Crystal & Theory & Remark & Result \\
\hline
junction between SrxCa1−xSnO3 (x = 0.5) and SrTiO3, strained to SrTiO3 (001) & an ML model of a dielectric-dependent hybrid+SOC & this method failed a lab check & valence band offset (Sr0.5Ca0.5SnO3 relative to SrTiO3) -1.05 eV \\
junction between β-(InxGa1−x)2O3 (x = 0.25) and β-Al0.5In0.25Ga1.25O3, strained to β-Al0.25Ga1.75O3 (010) & an ML model of a dielectric-dependent hybrid+SOC & this method failed a lab check & valence band offset (β-In0.5Ga1.5O3 relative to β-Al0.5In0.25Ga1.25O3) -0.04 eV \\
PbSn0.5Ti0.5O3/SrSnO3 on KTaO3(001) & an ML model of a dielectric-dependent hybrid+SOC & this method failed a lab check & valence band offset (PbSn0.5Ti0.5O3 relative to SrSnO3) 1.48 eV \\
junction between BaxCa1−xTiO3 (x = 0.5) and SrHfO3, strained to Ba0.5Pb0.5ZrO3 (001) & an ML model of a dielectric-dependent hybrid+SOC & this method failed a lab check & valence band offset (Ba0.5Ca0.5TiO3 relative to SrHfO3) 0.91 eV \\
KTaO3/PbSn0.5Ti0.5O3 on Sr0.5Pb0.5HfO3(001) & an ML model of a dielectric-dependent hybrid+SOC & this method failed a lab check & valence band offset (KTaO3 relative to PbSn0.5Ti0.5O3) -0.64 eV \\
junction between AgTaO3 and PbTiO3, strained to LSAT (001) & an ML model of a dielectric-dependent hybrid+SOC & this method failed a lab check & valence band offset (AgTaO3 relative to PbTiO3) -0.49 eV \\
junction between SrxPb1−xZrO3 (x = 0.5) and BaTiO3, strained to KNbO3 (001) & an ML model of a dielectric-dependent hybrid+SOC & this method failed a lab check & valence band offset (Sr0.5Pb0.5ZrO3 relative to BaTiO3) 0.66 eV \\
junction between β-(AlxGa1−x)2O3 (x = 0.625) and β-(AlxGa1−x)2O3 (x = 0.375), strained to β-Al0.25In0.25Ga1.5O3 (010) & an ML model of a dielectric-dependent hybrid+SOC & this method failed a lab check & valence band offset (β-Al1.25Ga0.75O3 relative to β-Al0.75Ga1.25O3) -0.09 eV \\
junction between Ba0.5Sr0.5Ti0.5Ge0.5O3 and CaSnO3, strained to BaZrO3 (001) & an ML model of a dielectric-dependent hybrid+SOC & this method failed a lab check & valence band offset (Ba0.5Sr0.5Ti0.5Ge0.5O3 relative to CaSnO3) 0.92 eV \\
β-Al0.75In0.25GaO3/β-In0.5Ga1.5O3 on β-Al0.25Ga1.75O3(−201) & an ML model of a dielectric-dependent hybrid+SOC & this method failed a lab check & valence band offset (β-Al0.75In0.25GaO3 relative to β-In0.5Ga1.5O3) -0.28 eV \\
junction between β-AlxIn1−xGaO3 (x = 0.75) and β-(AlxGa1−x)2O3 (x = 0.75), strained to β-Ga2O3 (010) & an ML model of a dielectric-dependent hybrid+SOC & this method failed a lab check & valence band offset (β-Al0.75In0.25GaO3 relative to β-Al1.5Ga0.5O3) 0.15 eV \\
junction between SrSnO3 and CaSnO3, strained to PbSnO3 (001) & an ML model of a dielectric-dependent hybrid+SOC & this method failed a lab check & valence band offset (SrSnO3 relative to CaSnO3) 0.06 eV \\
junction between LaYO3 and Ba0.5Pb0.5Zr0.5Ge0.5O3, strained to BaTi0.5Ge0.5O3 (001) & an ML model of a dielectric-dependent hybrid+SOC & this method failed a lab check & valence band offset (LaYO3 relative to Ba0.5Pb0.5Zr0.5Ge0.5O3) -0.35 eV \\
junction between β-AlGaO3 and β-Lu2O3, strained to β-Ga2O3 (010) & an ML model of a dielectric-dependent hybrid+SOC & this method failed a lab check & valence band offset (β-AlGaO3 relative to β-Lu2O3) -0.55 eV \\
junction between β-Al2S3 and β-(InxGa1−x)2O3 (x = 0.125), strained to β-Al1.5Ga0.5O3 (−201) & an ML model of a dielectric-dependent hybrid+SOC & this method failed a lab check & valence band offset (β-Al2S3 relative to β-In0.25Ga1.75O3) -0.19 eV \\
SrHf0.5Sn0.5O3/BaHf0.75Sn0.25O3 on PbSn0.75Ti0.25O3(001) & an ML model of a dielectric-dependent hybrid+SOC & this method failed a lab check & valence band offset (SrHf0.5Sn0.5O3 relative to BaHf0.75Sn0.25O3) -0.14 eV \\
β-Al0.75In0.25GaO3/β-Al1.25Ga0.75O3 on β-Ga2O3(−201) & an ML model of a dielectric-dependent hybrid+SOC & this method failed a lab check & valence band offset (β-Al0.75In0.25GaO3 relative to β-Al1.25Ga0.75O3) 0.34 eV \\
junction between K0.5Na0.5Ta0.25Nb0.75O3 and KxAg1−xTaO3 (x = 0.5), strained to SrSnO3 (001) & an ML model of a dielectric-dependent hybrid+SOC & this method failed a lab check & valence band offset (K0.5Na0.5Ta0.25Nb0.75O3 relative to K0.5Ag0.5TaO3) -0.01 eV \\
junction between BaxCa1−xTiO3 (x = 0.5) and SrHfO3, strained to KNbO3 (001) & an ML model of a dielectric-dependent hybrid+SOC & this method failed a lab check & valence band offset (Ba0.5Ca0.5TiO3 relative to SrHfO3) 0.71 eV \\
junction between AgTaxSb1−xO3 (x = 0.75) and AgTaxSb1−xO3 (x = 0.25), strained to CaZr0.75Ti0.25O3 (001) & an ML model of a dielectric-dependent hybrid+SOC & this method failed a lab check & valence band offset (AgTa0.75Sb0.25O3 relative to AgTa0.25Sb0.75O3) -0.11 eV \\
junction between SrxPb1−xZrO3 (x = 0.5) and PbZrO3, strained to PbTiO3 (001) & an ML model of a dielectric-dependent hybrid+SOC & this method failed a lab check & valence band offset (Sr0.5Pb0.5ZrO3 relative to PbZrO3) 0.15 eV \\
K0.5Ag0.5Nb0.75Sb0.25O3/PbZrO3 on KTaO3(001) & an ML model of a dielectric-dependent hybrid+SOC & this method failed a lab check & valence band offset (K0.5Ag0.5Nb0.75Sb0.25O3 relative to PbZrO3) -0.74 eV \\
junction between NaTaO3 and KNbxSb1−xO3 (x = 0.5), strained to Y0.5Bi0.5ScO3 (001) & an ML model of a dielectric-dependent hybrid+SOC & this method failed a lab check & valence band offset (NaTaO3 relative to KNb0.5Sb0.5O3) 0.19 eV \\
junction between SrxPb1−xSnO3 (x = 0.5) and CaxPb1−xSnO3 (x = 0.5), strained to PbZr0.5Sn0.5O3 (001) & an ML model of a dielectric-dependent hybrid+SOC & this method failed a lab check & valence band offset (Sr0.5Pb0.5SnO3 relative to Ca0.5Pb0.5SnO3) -0.14 eV \\
junction between SrSnO3 and KxNa1−xTaO3 (x = 0.5), strained to SrSn0.75Ti0.25O3 (001) & an ML model of a dielectric-dependent hybrid+SOC & this method failed a lab check & valence band offset (SrSnO3 relative to K0.5Na0.5TaO3) -0.53 eV \\
junction between SrHfxSn1−xO3 (x = 0.25) and KxNa1−xTaO3 (x = 0.5), strained to KTa0.5Nb0.5O3 (001) & an ML model of a dielectric-dependent hybrid+SOC & this method failed a lab check & valence band offset (SrHf0.25Sn0.75O3 relative to K0.5Na0.5TaO3) -0.45 eV \\
junction between β-AlxIn1−xGaO3 (x = 0.5) and β-(AlxGa1−x)2O3 (x = 0.125), strained to β-Al1.25In0.25Ga0.5O3 (−201) & an ML model of a dielectric-dependent hybrid+SOC & this method failed a lab check & valence band offset (β-Al0.5In0.5GaO3 relative to β-Al0.25Ga1.75O3) 0.47 eV \\
junction between β-(AlxGa1−x)2O3 (x = 0.625) and β-(InxGa1−x)2O3 (x = 0.25), strained to β-In0.25Ga1.75O3 (010) & an ML model of a dielectric-dependent hybrid+SOC & this method failed a lab check & valence band offset (β-Al1.25Ga0.75O3 relative to β-In0.5Ga1.5O3) -0.06 eV \\
junction between SrSnxGe1−xO3 (x = 0.5) and KTaO3, strained to K0.5Ag0.5SbO3 (001) & an ML model of a dielectric-dependent hybrid+SOC & this method failed a lab check & valence band offset (SrSn0.5Ge0.5O3 relative to KTaO3) 0.03 eV \\
junction between β-(AlxGa1−x)2O3 (x = 0.75) and β-AlGaO3, strained to β-In0.25Ga1.75O3 (010) & an ML model of a dielectric-dependent hybrid+SOC & this method failed a lab check & valence band offset (β-Al1.5Ga0.5O3 relative to β-AlGaO3) -0.12 eV \\
junction between β-Ga2O3 and β-AlGaO3, strained to β-Al1.25Ga0.75O3 (−201) & an ML model of a dielectric-dependent hybrid+SOC & this method failed a lab check & valence band offset (β-Ga2O3 relative to β-AlGaO3) 0.22 eV \\
junction between β-AlxIn1−xGaO3 (x = 0.75) and β-Al1.25In0.5Ga0.25O3, strained to β-Al1.5Ga0.5O3 (001) & an ML model of a dielectric-dependent hybrid+SOC & this method failed a lab check & valence band offset (β-Al0.75In0.25GaO3 relative to β-Al1.25In0.5Ga0.25O3) 0.02 eV \\